Estimated by a model fitted to DFT

Within estimated hybrid DFT (HSE06), Li on W's site next to Ti on W's site in 2H-WS2 [P63/mmc] is found to have a binding energy (Li_W⁰ + Ti_W⁻¹ -> (Li_W–Ti_W)⁻¹, energy released on pairing) of 0.85 eV.
Within estimated hybrid DFT (HSE06), the (Be_Si + C_O) complex in alpha-quartz SiO2 [P3_221, #154] is found to have a binding energy (Be_Si⁰ + C_O⁰ -> (Be_Si–C_O)⁰, energy released on pairing) of 5.38 eV.
Within ML-estimated hybrid DFT (HSE06), the (Nb_Hf + Ta_Hf) complex in baddeleyite-type HfO2 is found to have a binding energy (Nb_Hf⁺¹ + Ta_Hf⁺¹ -> (Nb_Hf–Ta_Hf)⁺², energy released on pairing) of -0.15 eV.
The (Na_Ge + S_O) complex in α-quartz GeO2 [P3_121, #152] was studied in estimated hybrid DFT (HSE06) (remark: shallow levels aren't counted), where its double acceptor level (-1/-2) above Ev equals 4.01 eV.
Within surrogate hybrid DFT (HSE06), interstitial fluorine (F_i) diffusion in wurtzite ZnO (charge state +1) is found to have a migration barrier of 1.82 eV.
The (F_i + Li_i) complex in diamond-cubic Ge [Fd-3m, #227] was studied in ML-estimated hybrid DFT (HSE06), where its binding energy (neutral defects, energy released on pairing) equals 1.3 eV.
The (Be_i + Be_i) complex in wurtzite GaN was studied in ML-hybrid DFT (HSE06), where its binding energy (Be_i⁺² + Be_i⁺² + 3 e⁻ -> (Be_i–Be_i)⁺¹, energy released on pairing) equals -0.05 eV.
The (Te_Si + Cu_i) complex in 3C-SiC [F-43m, #216] was studied in estimated hybrid DFT (HSE06), where its binding energy (Fermi level at the conduction band minimum, energy released on pairing) equals 1.28 eV.